{"compound": "Pm-3m SrHg(100) on F-43m ZnS(100)", "method": "ML-r2SCAN+rVV10", "remark": "this method failed a lab check", "ideal work of separation [J/m²]": 1.79}
{"compound": "Au (110) [Fm-3m]/ZrAl3 (001) [I4/mmm] junction", "method": "ML-r2SCAN+rVV10", "remark": "this method failed a lab check", "ideal work of separation [J/m²]": 3.40}
{"compound": "I4/m Zr5Te4(100) on R-3m Sb2Te3(0001)", "method": "ML-r2SCAN+rVV10", "remark": "this method failed a lab check", "ideal work of separation [J/m²]": 0.35}
{"compound": "SnS2 (0001) [P-3m1]/WS2 (0001) [P63/mmc] junction, coincidence cell 2", "method": "ML-r2SCAN+rVV10", "remark": "this method failed a lab check", "ideal work of separation [J/m²]": 0.27}
{"compound": "I4/mmm Sr2TiO4(110) on Fm-3m HfN(100), fit 2", "method": "ML-r2SCAN+rVV10", "remark": "this method failed a lab check", "ideal work of separation [J/m²]": 1.83}
{"compound": "Na (111) [Im-3m]/BaPdS2 (110) [Cmcm] junction", "method": "ML-r2SCAN+rVV10", "remark": "this method failed a lab check", "ideal work of separation [J/m²]": 0.88}
{"compound": "I4/mmm In(001) on Fm-3m Cu(110), fit 4", "method": "ML-r2SCAN+rVV10", "remark": "this method failed a lab check", "ideal work of separation [J/m²]": 2.27}
{"compound": "P63/mmc C(0001) on P42/mnm IrO2(110)", "method": "ML-r2SCAN+rVV10", "remark": "this method failed a lab check", "ideal work of separation [J/m²]": 0.47}
{"compound": "MoC (10-10) [P-6m2]/TiC (100) [Fm-3m] junction", "method": "ML-r2SCAN+rVV10", "remark": "this method failed a lab check", "ideal work of separation [J/m²]": 3.49}
{"compound": "CoS2 (100) [Pa-3]/Co2Al9 (001) [P21/c] junction", "method": "ML-r2SCAN+rVV10", "remark": "this method failed a lab check", "ideal work of separation [J/m²]": 2.00}
{"compound": "Pm-3m FeNi3(100) on R-3m GaGeTe(0001)", "method": "ML-r2SCAN+rVV10", "remark": "this method failed a lab check", "ideal work of separation [J/m²]": 1.34}
{"compound": "V2MoO8 (010) [Cmm2]/BaSnO3 (110) [Pm-3m] junction", "method": "ML-r2SCAN+rVV10", "remark": "this method failed a lab check", "ideal work of separation [J/m²]": 2.05}
{"compound": "AlSb (100) [F-43m]/CsF (110) [Fm-3m] junction", "method": "ML-r2SCAN+rVV10", "remark": "this method failed a lab check", "ideal work of separation [J/m²]": 0.82}
{"compound": "Fm-3m MgS(100) on I4/mmm TiAl3(001), fit 3", "method": "ML-r2SCAN+rVV10", "remark": "this method failed a lab check", "ideal work of separation [J/m²]": 1.28}
{"compound": "AgInSe2 (110) [I-42d]/CaIn2P2 (0001) [P63/mmc] junction", "method": "ML-r2SCAN+rVV10", "remark": "this method failed a lab check", "ideal work of separation [J/m²]": 1.35}
{"compound": "Im-3m Fe(100) on P-4m2 AlInAs2(100) [zincblende (110)]", "method": "ML-r2SCAN+rVV10", "remark": "this method failed a lab check", "ideal work of separation [J/m²]": 2.06}
{"compound": "Nb4O5 (100) [P42/nmc]/Si (110) [Fd-3m] junction, coincidence cell 4", "method": "ML-r2SCAN+rVV10", "remark": "this method failed a lab check", "ideal work of separation [J/m²]": 3.07}
{"compound": "TbHg (100) [Pm-3m]/TiO2 (101) [I41/amd] junction", "method": "ML-r2SCAN+rVV10", "remark": "this method failed a lab check", "ideal work of separation [J/m²]": 2.95}
{"compound": "C (0001) [P63/mmc]/Ni3Sn4 (001) [C2/m] junction", "method": "ML-r2SCAN+rVV10", "remark": "this method failed a lab check", "ideal work of separation [J/m²]": 0.36}
{"compound": "Im-3m V(110) on Imma SiB3(110)", "method": "ML-r2SCAN+rVV10", "remark": "this method failed a lab check", "ideal work of separation [J/m²]": 4.26}
{"compound": "P21/m ZrTe3(001) on Fm-3m HfN(100)", "method": "ML-r2SCAN+rVV10", "remark": "this method failed a lab check", "ideal work of separation [J/m²]": 1.56}
{"compound": "Cu3Al (001) [Pmmn]/Sc2S3 (001) [Fddd] junction", "method": "ML-r2SCAN+rVV10", "remark": "this method failed a lab check", "ideal work of separation [J/m²]": 0.99}
{"compound": "Co (10-10) [P63/mmc]/CrN (100) [Fm-3m] junction", "method": "ML-r2SCAN+rVV10", "remark": "this method failed a lab check", "ideal work of separation [J/m²]": 2.58}
{"compound": "Bi2O2Se (103) [I4/mmm]/InGaN2 (100) [Pmc21] [wurtzite (11-20)] junction", "method": "ML-r2SCAN+rVV10", "remark": "this method failed a lab check", "ideal work of separation [J/m²]": 1.47}